Estimates, from a fitted model

# ML-estimated total thermal conductivity [W/(cm K)]; ML-estimated Young's modulus [GPa]; ML-estimated bulk modulus B [GPa]
Ba$_6$Bi$_{11}$Li$_8$Si$_3$, 0.015, 44.6, 32
Ag$_2$I$_3$Rb, 0.0016, 13.6, 11
BiFe$_{11}$O$_{27}$Sm$_6$, 0.032, 164, 160
Mn$_{0.4}$Cd$_{0.6}$H$_{0.24}$O$_2$, 0.020, 63, 64
TbPdF7, 0.018, 56, 39
Ag$_5$RbTe$_3$, 0.0019, 29.9, 35
Ag$_5$CsO$_7$Si$_2$, 0.008, 47.0, 71
CaYb2S4, 0.021, 81, 70